Properties predicted by machine learning for real and hypothetical materials (not first-principles results):

With ML-RPBE, we obtain for the (01-15) surface of Na2CoAs3 (R-3m) an adsorption energy of C by RPBE of 3.54 eV. With ML-r2SCAN and r2SCAN+rVV10, we obtain for Mg2BeZnSe4 (I-42m) an electronic permittivity of 5.08. With ML-r²SCAN, we obtain for Tb2PdV (Fm-3m) (remark: 4f levels left out) an estimated band gap of 0.00 eV. With ML-HSE, we obtain for a-(SiO2)0.83(Ta2O5)0.14(Y2O3)0.029 (remark: a learned potential made the glass) an estimated gap with tail states of 5.25 eV. Calculations on bilayer LaBr3 with ML-r2SCAN+rVV10 (remark: this method failed a lab check) yield a work of separation of 0.286 J/m². Calculations on the a-HfO2/crystalline NiW interface, with 7 interfacial O atoms per nm² with ML-r²SCAN (remark: a learned potential made the glass; this method failed a lab check) yield an effective work function of 4.76 eV. Calculations on Ba8V2Ga3O16 (P21/c) with ML-HSE yield an estimated band gap of 2.44 eV. Calculations on the junction between In0.4375Ga0.5625As and In0.625Ga0.375As0.5P0.5 grown on GaAs(001) with ML-HSE06 with spin–orbit coupling (remark: this method failed a lab check) yield an electron barrier from the first layer into the second of 0.12 eV.